Estimated by a model fitted to DFT

[ML-predicted r²SCAN+rVV10] Os(0001) on Ta2B(101) (CuAl2 structure) (remark: this method has passed no lab check, and failed one on pairs that react): ideal work of separation = 5.32 J/m^2